# Approximate values from a learned model for real and hypothetical materials (not calculations)

With ML-r²SCAN, we obtain for tetragonal Cu4 In1 Zr5 [P4/mmm, #123] an estimated energy band gap of 0.00 eV.

Calculations on a Pd(001)/TaSi2(0001) stack with ML-r²SCAN+rVV10 (remark: this method failed a lab check) yield a separation work of 4.97 J/m^2.

Calculations on monolayer TiS3 on TaN(100) with ML-r²SCAN+rVV10 yield a work of separation without relaxation of 3.84 J/m^2.

Calculations on the AlGaN2(000-1)/ErSb interface with ML-r²SCAN with HSE06 band edges (remark: this method failed a lab check; 4f levels left out) yield a Φ_Bn of 1.75 eV.

With ML-r²SCAN, we obtain for a Mg3Co gate on amorphous Al2O3 (remark: a learned potential made the glass; this method failed a lab check) an effective work function of the metal on the dielectric of 3.34 eV.

Calculations on monoclinic K3 S6 Sc1 Y2 [C2/m, #12] with ML-DD-r²SCANH with spin-orbit coupling yield an estimated energy band gap of 3.85 eV.

With ML-r²SCAN, we obtain for rhombohedral Mo1 Np7 O8 Pu1 S7 [R-3m, #166] a bulk modulus of 108 GPa.

With ML-r²SCAN+rVV10 with HSE06 band edges, we obtain for a rock-salt NbN(100) contact on MnO(100) (remark: this method failed a lab check) a Φ_Bn of 0.71 eV.

Calculations on trigonal Pt3 S8 Se6 Ta3 W1 [P312, #149] with ML-r²SCAN yield a ΔE_f of -0.82 eV atom⁻¹.

With ML-r²SCAN+rVV10, we obtain for monoclinic Ag1 La7 Sb7 Te8 Y4 Zn7 [Cm, #8] a bulk modulus of 61 GPa.

With ML-r²SCAN, we obtain for a stack with a mixed oxide of uranium (75%) and vanadium (25%) between amorphous SiO2 and amorphous HfO2 (remark: a learned potential made the glass; this method failed a lab check; the HfO2 is largely crystalline) a ΔV_th of -0.254 V.

With ML-r²SCAN, we obtain for a neutral Ni vacancy in Ta4Mn3Ni8Rh8 [I4/mmm] (Ni-rich) a formation enthalpy of 1.62 eV.

Calculations on P63/mmc RhTe(10-10) on Fm-3m LaSe(100) with ML-r²SCAN+rVV10 (remark: this method failed a lab check) yield an ideal work of separation (W_sep) of 1.48 J/m^2.

With ML-r²SCAN, we obtain for monoclinic Ca6 In2 Ir4 Zn17 [C2/c, #15] a plasma frequency of 2.87 eV.

With ML-G0W0 with spin-orbit coupling, we obtain for triclinic C3H4ON2S [P-1, #2] an estimated energy band gap of 5.10 eV.

With ML-HSE06, we obtain for monoclinic Al1 O6 Ti1 V1 [P21/m, #11] a high-frequency dielectric constant of 4.94.

With ML-HSE06 + spin-orbit coupling, we obtain for the CdMgSe (43.75% Cd)–In0.6875Ga0.3125P0.5625Sb0.4375 heterointerface on InP(110) (remark: this method failed a lab check) a conduction band offset ΔE_c (positive if lower in the first layer) of -0.08 eV.

With ML-r²SCAN with HSE06 band edges, we obtain for the O vacancy in rhombohedral Ba3 K2 O4 [R-3m, #166] (remark: further charges may be stable) a (1+/0) defect level above the top of the valence band of 3.40 eV.

Calculations on the cubic GaN(111)A/InGaAs2(100) [zincblende (110)] interface with ML-r²SCAN+rVV10 (remark: this method failed a lab check) yield an ideal work of separation (W_sep) of 1.90 J/m^2.

With ML-r²SCAN, we obtain for tetragonal Ag1 Mg4 [I4/mmm, #139] a shear modulus G of 22.5 GPa.

With ML-r²SCAN+rVV10 with HSE06 band edges, we obtain for GaP(110)/RbLaS2(10-14) a valence band offset ΔE_v (positive if lower in the substrate) of 1.03 eV.

With ML-r²SCAN with HSE06 band edges, we obtain for the O vacancy in rhombohedral Mn1 O6 Sr2 Zr1 [R3m, #160] (growth conditions most conducive to defect formation) (remark: further charges may be stable) a midgap formation energy of 0.03 eV.

Calculations on In0.5Ga0.5As0.75P0.25/MgSe on Ge0.875Sn0.125(110) with ML-HSE06 + spin-orbit coupling (remark: this method failed a lab check) yield a valence band offset ΔE_v (positive if lower in the second layer) of 1.81 eV.

Calculations on a Re(0001)/La2SiO5(100) stack with ML-r²SCAN+rVV10 with HSE06 band edges yield a Φ_Bn of 2.53 eV.